Formula & Space group & Case & Theory & Remark & Result \\
\hline
monoclinic AlCr$_2$La$_5$Pd$_3$Ta$_2$ & P2/m & interstitial Cr (Cr$_{\mathrm{i}}$) diffusion, path: the easiest & ML-r2SCAN on a learned potential's paths & - & migration barrier 0.68 eV \\
orthorhombic Cr$_3$HfN$_2$ & Amm2 & - & ML-DFT (r2SCAN) & - & bulk modulus 166 GPa \\
monoclinic As$_4$Cs$_2$Mg$_3$Sn & Cm & - & ML-hybrid DFT (HSE06) & - & estimated band gap 0.48 eV \\
monoclinic O$_3$SiSr & C2/c & Sb substituting for Si, in the growth environment that most promotes this defect & ML-r2SCAN with HSE06 band edges & further charges may be stable & formation energy with Fermi level in mid gap 1.68 eV \\
(001)-oriented tetragonal O$_5$PuRb$_2$ surface & P4/mmm & - & ML-DFT (r2SCAN) & - & surface energy 0.24 J/m2 \\
amorphous Ge79Al21 oxide & - & - & an ML model of a learned potential & - & density 3.14 g/cm³ \\
MgZrCo2Bi2 & I-42d & (110) surface, from the bulk band edges & ML-DFT (r2SCAN) & - & ionization energy 4.07 eV \\
Cd$_x$Mg$_{1-x}$Se (x = 0.5)/AlSb interface (substrate: InP(001)) & - & - & ML-HSE06 + spin-orbit coupling & this method failed a lab check & hole barrier from the first layer into the second -1.83 eV \\
orthorhombic Pd$_2$TiZr$_2$ & Immm & - & ML-DFT (r2SCAN) & - & shear modulus 36.6 GPa \\
AlN(10$\bar{1}$0) contacted by Y$_2$Au & - & - & ML-r2SCAN with HSE06 band edges & this method failed a lab check & electron barrier 2.61 eV \\
Os(0001) on MgB-ended aluminium diboride-structured MgB$_2$(10$\bar{1}$4) & - & - & ML-r2SCAN+rVV10 & this method failed a lab check & work of separation 3.49 J/m² \\
glassy B$_{0.58}$Si$_{0.32}$Ca$_{0.1}$O$_{1.61}$ & - & - & ML-r2SCAN+rVV10 & a learned potential made the glass & Young's modulus 42.8 GPa \\
monoclinic Mg$_2$S$_2$Se$_6$Sn$_3$ & P2 & - & ML-hybrid DFT (HSE06) & - & estimated band gap 1.60 eV \\
La3IO8 & Cmcm & - & ML-hybrid DFT (HSE06) & - & estimated band gap 3.95 eV \\
(001)-oriented tetragonal As$_2$Ba$_3$F$_4$Mg$_2$ surface & I4/mmm & - & ML-DFT (r2SCAN) & - & surface energy 0.48 J/m2 \\
melt-quenched amorphous Hf$_{0.64}$W$_{0.05}$B$_{0.31}$ & - & - & ML-DFT (r2SCAN) & a learned potential made the glass; the modulus is about 15% above a fully relaxed glass's & Young's modulus 147 GPa \\